{"formula": "Nb2CS2–single-layer GaSe interface", "xc": "ML-r2SCAN+rVV10 with HSE06 band edges", "remark": "this method failed a lab check", "Schottky barrier to the conduction band [eV]": 2.23}
{"formula": "GdMgGaO4", "sg": "Pnma", "case": "(210) slab, from the bulk band edges", "xc": "ML-r2SCAN+U", "ionization potential (IP) [eV]": 6.63}